Estimated by a model fitted to DFT

aluminum nitride, (Ge(Al) + Fe(Al)) complex by ML-HSE06 hybrid DFT (remark: shallow levels aren't counted) -> transition level (0/2-) above Ev 5.11 eV
monoclinic IGZO in P2/m, (Nb(Zn) + La(In)) complex, modeled as an ordered alloy by surrogate HSE06 hybrid DFT (remark: shallow levels aren't counted) -> double donor level (2+/+) above Ev 2.61 eV
BN in F-43m, Cr migration by the interstitial mechanism, zinc-blende, charge +3 by ML-estimated r2SCAN meta-GGA -> migration barrier 2.48 eV
cubic yttrium oxide in Ia3̄, Bᵢ diffusion, bixbyite, triply positive by ML-estimated HSE06 hybrid DFT -> migration barrier 2.07 eV
monoclinic HZO in Pc, (Te(O) + O(Hf)) complex, modeled as an ordered alloy by estimated HSE06 hybrid DFT -> Eb (energy cost of separating the pair) for (O(Hf)–Te(O))′′′′′ from O(Hf)′′′′′ + Te(O)× 2.4 eV
tetragonal zirconium silicate in I4₁/amd, (Y(Si) + F(O)) complex by surrogate HSE06 hybrid DFT (remark: shallow levels aren't counted) -> donor level (+/0) above Ev 0.73 eV
4H-silicon carbide in P6₃mc, (V(Si) + Te(C)) complex by ML-HSE06 hybrid DFT (remark: shallow levels aren't counted) -> double acceptor level (-/2-) above Ev 2.64 eV
zinc oxide, (Liᵢ + V(O)) complex by surrogate HSE06 hybrid DFT (remark: shallow levels aren't counted) -> transition level (3+/+) above Ev 1.14 eV